Approximate values: calculated results with some random noise added.

The approximate HSE06 result for the transition level below conduction band (+1/-1) of a F_O center in hafnia (Pca21, orthorhombic) is 0.43 eV.
The transition level below conduction band (+1/0) that approximate HSE06 assigns to the C_i–P_C center in 4H-silicon carbide (remark: P_C–C_i(0) is lower with its parts further apart) is about 1.17 eV.
For the transition level below conduction band (+1/0) of the O_N–B_Si center in disilicon dinitride oxide (Cmc21, orthorhombic), approximate HSE06 yields 6.3 eV.
Our approximate HSE06 estimate of the transition level below conduction band (-3/-4) for the Zr_Hf–Ta_Hf center in polar orthorhombic hafnia (Pca21, orthorhombic) (remark: some electrons of Ta_Hf–Zr_Hf(-4) may be the host's own) is 0.43 eV.
For Ga on Al's site next to Mg on Al's site in θ-Al2O3 (C2/m), the transition level below conduction band (+1/0) expected from approximate HSE06 is 6.72 eV.
For the transition level below conduction band (-1/-2) for Be on Al's site next to Ca on Al's site in wurtzite AlN (P63mc), the approximate HSE06 value is about 3.3 eV.
For the Te_As–Cu_Ga center in gallium arsenide, we find the approximate HSE06 transition level below conduction band (0/-1) to be 1.26 eV.
The approximate HSE06 number for the transition level below conduction band (-2/-3) of the Hf_Al–C_Al center in alpha-aluminum oxide (R-3c, rhombohedral) (remark: C_Al–Hf_Al(-2) has rearranged away from the named sites; C_Al–Hf_Al(-3) has rearranged away from the named sites; the host may rearrange around C_Al–Hf_Al(-3)) is 1.7 eV.
Result for the V_W–N_S center in 2H-tungsten disulfide (P63/mmc, hexagonal), approximate HSE06 level, transition level below conduction band (0/-1): about 1.43 eV.
When a Ga_Si center in α-quartz silica is treated with approximate HSE06, the transition level below conduction band (0/-1) is about 6.34 eV.
In the case of the V_La–Al_La center in hexagonal lanthana (P-3m1, trigonal) (remark: the host may rearrange around Al_La–v_La(0); the host may rearrange around Al_La–v_La(-1); Al_La–v_La can rearrange into a lower defect), the transition level below conduction band (0/-1) from approximate HSE06 is 4.21 eV.
Next is the Sn_Hf–S_O center in monoclinic hafnia (P21/c, monoclinic) (remark: a level of S_O–Sn_Hf may be missing), where approximate HSE06 puts the transition level below conduction band (+2/0) at 4.03 eV.
The approximate HSE06 value of the transition level below conduction band (0/-1) for the La_Hf–C_O center in ferroelectric orthorhombic hafnia is 2.58 eV.
With the approximate HSE06 functional, the transition level below conduction band (0/-2) for the V_O–V_Ge center in hexagonal germania (remark: the host may rearrange around v_Ge–v_O(0); v_Ge–v_O(0) may not be converged; v_Ge–v_O can rearrange into a lower defect) works out to about 1.5 eV.
